# Output of a DFT surrogate for possibly hypothetical materials (not calculations)

Calculations on amorphous C80N20 at 2.321 g/cm³ with ML-r2SCAN (remark: a learned potential made the glass) yield a static dielectric constant of 9.9. Calculations on alumina(100) (β-gallia structure) with a sodium(110) overlayer with ML-r²SCAN+rVV10 (remark: this method failed a lab check) yield a W_sep of 0.30 J/m2. With ML-r2SCAN, we obtain for Hf₃GeC₂(10-10) [P6₃/mmc] an E_ads of CO (r2SCAN) of -1.46 eV. Calculations on WY₂Si(101) [P4/mmm] with ML-PBEsol yield a surface energy σ of 1.36 J/m2.